Estimated by a model fitted to DFT

| Formula | Functional | Remark | Ideal work of separation (W_sep) [J/m^2] |
|---|---|---|---|
| Pm-3m ScRh3(100) on P63/mmc PtSb(10-10) | ML-estimated r2SCAN+rVV10 | - | 2.88 |
| TaN(10-10) (P-62m)/cubic HoTl(111) stack | ML-estimated r2SCAN+rVV10 | - | 3.41 |
| Fm-3m Al(100) on P21/m ZrTe3(10-1) | ML-estimated r2SCAN+rVV10 | - | 0.88 |
| cubic RuS2(100)/tetragonal Si3Ge(110) [diamond structure (100)] stack | ML-estimated r2SCAN+rVV10 | - | 2.05 |
| orthorhombic LaScO3(001)/hexagonal WSe2(0001) stack | ML-estimated r2SCAN+rVV10 | - | 0.43 |
| hexagonal TaSi2(0001)/orthorhombic ScAlN2(010) [wurtzite (10-10)] stack | ML-estimated r2SCAN+rVV10 | this method failed a lab check: work of separation | 2.4 |
| Pnma PtGe(011) on P6/mmm SrPd5(10-10) | ML-estimated r2SCAN+rVV10 | - | 3.09 |
| L12 CuAu3(100)/tetragonal CuAl2(110) stack | ML-estimated r2SCAN+rVV10 | - | 3.05 |
| Fd-3m MgCu2(111) on Cmcm CrB(021) | ML-estimated r2SCAN+rVV10 | - | 4.67 |
| cubic PbSe(100)/NaCl-type NaH(100) stack | ML-estimated r2SCAN+rVV10 | - | 0.35 |
| cubic ZrRh3(111)/hexagonal GaS(0001) stack | ML-estimated r2SCAN+rVV10 | this method failed a lab check: work of separation | 1.35 |
| R-3m LiPb(01-12) on R-3m RbHoO2(10-14) | ML-estimated r2SCAN+rVV10 | this method failed a lab check: work of separation | 0.72 |
| Fm-3m Co2FeGa(111) on Cmcm TlI(010) | ML-estimated r2SCAN+rVV10 | this method failed a lab check: work of separation | 1 |
| hexagonal NbN(10-10)/tetragonal CdZnTe2(001) [zincblende (100)] stack | ML-estimated r2SCAN+rVV10 | this method failed a lab check: work of separation | 0.46 |
| P42/mnm IrO2(101) on Fm-3m LaMg3(111) | ML-estimated r2SCAN+rVV10 | - | 4.97 |
| P42/mnm MoO2(001) on Pnma NiSi(001) | ML-estimated r2SCAN+rVV10 | - | 2.46 |